Estimates for ideal, clean interfaces

| formula | method | remark | work of separation W_sep [J/m2] |
|---|---|---|---|
| cubic ScAl3(111) grown on Cu3Au-type NbIr3(111) | ML-r²SCAN+rVV10 | - | 4.99 |
| cubic Laves phase YPt2(110) grown on orthorhombic GdAlO3(001) | ML-r²SCAN+rVV10 | this method failed a lab check: work of separation | 2.24 |
| hexagonal TiB2(0001) grown on 4H SiC(10-10) | ML-r²SCAN+rVV10 | this method failed a lab check: work of separation | 4.9 |
| tetragonal Hf3Te2(001) grown on hexagonal TiSe(10-10) | ML-r²SCAN+rVV10 | - | 0.28 |
| face-centered cubic Pd(110) grown on cubic ThO2(110) | ML-r²SCAN+rVV10 | this method failed a lab check: work of separation | 1.94 |
| P63/mmc NiSb(10-10) on I4/mmm Ba4As2O(001) | ML-r²SCAN+rVV10 | this method failed a lab check: work of separation | 1.18 |
| orthorhombic IrSi(101) grown on SiO2(101) (P41212) | ML-r²SCAN+rVV10 | this method failed a lab check: work of separation | 2.41 |
| orthorhombic Te2SO7(010) grown on cubic NaCl(100) | ML-r²SCAN+rVV10 | - | 0.11 |
| cubic ScPt(111) grown on cubic RuAl(111) | ML-r²SCAN+rVV10 | - | 4.34 |
| rhombohedral Bi4Se3(0001) grown on orthorhombic V3B4(001) | ML-r²SCAN+rVV10 | - | 2.19 |
| P6/mmm ZrB2(0001) on Pm-3m VIr3(111) | ML-r²SCAN+rVV10 | - | 6.17 |
| TiSi2(001) (Cmcm) grown on CuAu-type NbIr(110) | ML-r²SCAN+rVV10 | - | 4.25 |
| tetragonal Mo5Ge3(101) grown on tetragonal MoO2(101) | ML-r²SCAN+rVV10 | - | 2.76 |
| cubic LaNi2(111) grown on tetragonal HgCdTe2(100) [zincblende (110)] | ML-r²SCAN+rVV10 | this method failed a lab check: work of separation | 2.03 |
| NaCl-type InTe(111) grown on cubic SrPd2(111) | ML-r²SCAN+rVV10 | - | 1.75 |
| tetragonal Hf3Si2(100) grown on Chevrel-phase Mo3Te4(01-12) | ML-r²SCAN+rVV10 | - | 1.59 |